Machine-learning estimates for possibly hypothetical materials (not simulated directly):

Si₄In₂Ga₅ (C2/m)
functional: ML-r2SCAN
estimated band gap: 0.00 eV

C₈H₁₂N₁₂ (P2₁/c), (010) facet
functional: ML-r²SCAN+rVV10
ionization energy: 6.03 eV

GdSi/3C-SiC(100) Schottky junction
functional: ML-r²SCAN with HSE06 band edges
remark: this method failed a lab check; 4f levels left out
electron barrier: 0.46 eV

Ba₂Si₃O₈ (P2₁/c), T = 300 K
functional: ML-r2SCAN
isotopically pure lattice thermal conductivity: 1.42 W/(m K)

Ga₂In₂Te (R3̄m)
functional: ML-r2SCAN
plasma frequency: 5.37 eV

Na₂RbBO₃ (Pmmn), fluorine-on-oxygen substitution (FO)
functional: ML-r²SCAN with HSE06 band edges
remark: further charges may be stable
transition level above valence band (0/-1): 4.50 eV

ScMo on amorphous ZrO2 with 2 O/nm² between them
functional: ML-r2SCAN
remark: a learned potential made the glass; this method failed a lab check
effective work function: 3.54 eV

Al₀.₁₂₅Ga₀.₈₇₅N/In₀.₀₆₂₅Al₀.₉₃₇₅N heterojunction on a (0001) In₀.₂₅Ga₀.₇₅N substrate
functional: ML-HSE06 + spin-orbit coupling
remark: this method failed a lab check
electron barrier from the first layer into the second: 0.82 eV